Compound & Space group & System & Theory & Formation energy E_f [eV] \\
\hline
Na2PuO4 & Pbam & neutral v_O defect, μ_O at the O-rich limit & ML-r2SCAN & 2.96 \\
CaMgAl2Si2N6 & P2_1 & neutral v_Mg defect, μ_Mg at the Mg-rich limit & ML-r2SCAN & 6.37 \\
La3CrPO6S3 & P-1 & neutral v_P defect, μ_P at the P-rich limit & ML-r2SCAN & 6.11 \\
AgGaTeSe & I212121 & neutral Ag vacancy, Ag-rich & ML-r2SCAN+rVV10 & 0.45 \\
ScCo2Ga3 & Cmcm & neutral v_Co defect, μ_Co at the Co-rich limit & ML-r2SCAN & 0.66 \\
Ag2W5S12 & P2 & neutral S vacancy, S-rich & ML-r2SCAN+rVV10 & 2.41 \\
K8Mg6O19 & Amm2 & neutral v_O defect, μ_O at the O-rich limit & ML-r2SCAN & 0.31 \\
SrAu2SnS4 & I222 & neutral v_S defect, μ_S at the S-rich limit & ML-r2SCAN+rVV10 & 1.56 \\
InAsS & P4/nmm & neutral v_As defect, μ_As at the As-rich limit & ML-r2SCAN+rVV10 & 0.69 \\
Sr2GaNbO6 & Fm-3m & neutral v_Sr defect, μ_Sr at the Sr-rich limit & ML-r2SCAN & 9.70 \\
InCo2N3 & C2/m & neutral N vacancy, N-rich & ML-r2SCAN & 0.03 \\
Na9Hg5TlTe5 & I-4 & neutral Te vacancy, Te-rich & ML-r2SCAN+rVV10 & 3.02 \\